# Output of a DFT surrogate for real and hypothetical materials (not first-principles results)

Calculations on K₂Lu₈Hf₃Se₁₉ [P3m1] with ML-r²SCAN yield an ion-clamped dielectric constant (r²SCAN) of 6.0. Calculations on Sn₂Pb₃S₁₀ [P2₁/c] with ML-HSE06 yield an electronic dielectric constant of 7.6. Calculations on Nb₄Sn₂HgO₁₃ [Fm-3m] with ML-HSE06, on the structure from r²SCAN yield an electronic contribution to the relative permittivity at the HSE06 level of 6.7. With ML-HSE06, we obtain for CaZnS₂ [Pna2₁] an electronic dielectric constant of 4.2. With ML-r²SCAN, we obtain for Mg₇CrCd₈Te₈Se₈ [P1] an ion-clamped dielectric constant (r²SCAN) of 6.0. Calculations on Be₃SeS₂ [Cc] with ML-HSE06 yield an electronic dielectric constant of 5.1. Calculations on ErZnAsO [P4/nmm] with ML-r²SCAN yield an ion-clamped dielectric constant (r²SCAN) of 9. With ML-r²SCAN+U and HSE06, we obtain for Mn₃OS₂F₆ [Pmn2₁] an electronic dielectric constant of 3.0. Calculations on cesium tetrachlorogallate [Pnma] with ML-r²SCAN and r²SCAN+rVV10 yield an electronic dielectric constant of 2.5. With ML-HSE06, we obtain for Zn₄O₂NF [Pc] an electronic dielectric constant of 3.7. Calculations on SmF3 [Pmmn] with ML-HSE06 yield an electronic dielectric constant of 2.6. Calculations on Zn₂GeS₄ [I-42m] with ML-HSEsol yield an electronic dielectric constant of 5.2. Calculations on Pb4IF7 [Cmcm] with ML-HSE06 yield an electronic dielectric constant of 3.8. Calculations on MgPtO₃ [Cmcm] with ML-r²SCAN yield an ion-clamped dielectric constant (r²SCAN) of 6.3. Calculations on CuRhF₆ [R-3] with ML-HSE06 yield an electronic dielectric constant of 10. With ML-r²SCAN, we obtain for Ta₂UTe₂O₁₀ [C2/m] an electronic dielectric constant of 5.2.